ML-r2SCAN predicts that hexagonal CaRh$_{6}$Ge$_{3}$Au [P-6m2] has a density of states at the Fermi energy of 0.470 per eV per atom.